| Formula | Method | Remark | Schottky barrier Φ$_n$ [eV] |
|---|---|---|---|
| YS/β-Ga$_2$O$_3$(010) | ML-r²SCAN with HSE06 band edges | this method failed a lab check | 0.19 |
| YH$_2$/GaP(001) | ML-r²SCAN with HSE06 band edges | this method failed a lab check | 0.81 |
| Nb$_5$Sb$_4$/BeTe(001) | ML-r²SCAN with HSE06 band edges | this method failed a lab check | 1.85 |
| Au$_3$Cu/c-BN(001) | ML-r²SCAN with HSE06 band edges | this method failed a lab check | 3.42 |
| La$_3$Sn$_7$/AlGaN$_2$(000-1) | ML-r²SCAN with HSE06 band edges | this method failed a lab check | 2.39 |
| LaSi on 6H-SiC(000-1) | ML-r²SCAN with HSE06 band edges | this method failed a lab check | 1.83 |
| NbB/Ga$_2$AsSb(110) | ML-r²SCAN with HSE06 band edges | this method failed a lab check | 0.08 |
| PtCoO$_2$/AlSb(110) | ML-r²SCAN with HSE06 band edges | this method failed a lab check | 1.15 |
| YTe/Si(001) | ML-r²SCAN with HSE06 band edges | this method failed a lab check | 0.30 |
| ZrRuSi/Ge(111) | ML-r²SCAN with HSE06 band edges | this method failed a lab check | 0.48 |
| Tb/4H-SiC(0001) | ML-r²SCAN with HSE06 band edges | this method failed a lab check; 4f levels left out | 1.13 |
| TiIr$_3$/GaN(10-10) | ML-r²SCAN with HSE06 band edges | this method failed a lab check | 1.13 |
| Hf5Ge3 on β-Ga2O3(100) | ML-r²SCAN with HSE06 band edges | this method failed a lab check | 0.12 |
| ZrSi/GaP(110) | ML-r²SCAN with HSE06 band edges | this method failed a lab check | 1.08 |
| VB$_2$/Ge(001) | ML-r²SCAN with HSE06 band edges | this method failed a lab check | 0.60 |
| Ni$_5$Ga$_3$/AlN(000-1) | ML-r²SCAN with HSE06 band edges | this method failed a lab check | 2.96 |
| NiP$_3$/Si(110) | ML-r²SCAN with HSE06 band edges | this method failed a lab check | 0.33 |
| RhTe/3C-SiC(110) | ML-r²SCAN with HSE06 band edges | this method failed a lab check | 0.59 |
| W$_2$B/CdSe(10-10) | ML-r²SCAN with HSE06 band edges | this method failed a lab check | -0.26 |
| VSi$_2$/H-terminated diamond(111) | ML-r²SCAN with HSE06 band edges | this method failed a lab check | 4.79 |
| YSb on Si(111), with segregated Pd | ML-r²SCAN with HSE06 band edges | this method failed a lab check | 0.45 |
| RhGe/AlGaN$_2$(10-10) | ML-r²SCAN with HSE06 band edges | this method failed a lab check | 1.95 |
| Ti$_2$Ga$_3$/AlN(000-1) | ML-r²SCAN with HSE06 band edges | this method failed a lab check | 2.36 |
| Re$_2$P/Si(110) | ML-r²SCAN with HSE06 band edges | this method failed a lab check | 0.50 |
| Ni3B on 6H-SiC(0001) | ML-r²SCAN with HSE06 band edges | this method failed a lab check | 1.16 |
| Pd3Sn on ZnO(000-1) | ML-r²SCAN with HSE06 band edges | this method failed a lab check | 0.44 |
| HfSi$_2$/diamond(110) | ML-r²SCAN with HSE06 band edges | this method failed a lab check | 4.24 |
| Mg$_2$Y/AlP(001) | ML-r²SCAN with HSE06 band edges | this method failed a lab check | 0.29 |
| WC on H-terminated diamond(001) | ML-r²SCAN with HSE06 band edges | this method failed a lab check | 4.89 |
| TaGe$_2$/SiGe(001) | ML-r²SCAN with HSE06 band edges | this method failed a lab check | 0.69 |
| YPb$_3$/Si(110) | ML-r²SCAN with HSE06 band edges | this method failed a lab check | 0.52 |
| YGe/3C-SiC(001) | ML-r²SCAN with HSE06 band edges | this method failed a lab check | 0.50 |